Machine-learning estimates, not calculations

Calculations on the P_Hf-N_i complex in monoclinic HfO2 with surrogate HSE06 yield a complex binding energy with E_F at the conduction band's bottom of -0.49 eV. With ML-HSE06, we obtain for a Fe_i interstitial next to an extra, interstitial Mn atom in 3C-SiC in F-43m a binding energy of the +2 complex of 0.35 eV. With ML-predicted HSE06, we obtain for a complex of a C_i interstitial and a Li atom at an interstitial site in α-Al2O3 in R-3c a pair binding energy at total charge -1 of 1.88 eV. With ML-HSE06, we obtain for a carbon atom occupying an oxygen site next to manganese in place of one hafnium atom in HfZrO4 in Pc (an ordered alloy) (remark: shallow levels aren't counted) an energy of the +1/0 transition above the valence band top of 3.48 eV.